At the ML-r²SCAN+rVV10 level, FrKGa2Br8 in R-3, #148 shows a CBM effective mass of 0.5 m_0.

At the ML-r²SCANh level, BaSrZr2SeS5 in P212121 shows an electronic dielectric constant of 6.9.